At the ML model of a learned potential level, non-crystalline Si–Ta–O–N (21.8 at.% Si, 11.7 at.% Ta, 53.9 at.% O and 12.6 at.% N) shows a density of 4.2 g/cm³. According to ML-DFT (r2SCAN), a Ni3B/Ge(001) Schottky junction has an interface energy of 0.8 J/m².